Surrogate-model predictions

β-Ta$_2$N (10-10)/hexagonal Sr (0001) junction by estimated r2SCAN+rVV10 → work of separation per unit area 2.2 J m⁻²